Estimates for ideal, clean interfaces

{"compound": "Rh(110) on NbRu(111)", "method": "ML-predicted r²SCAN+rVV10", "work of separation [J m-2]": 6.09}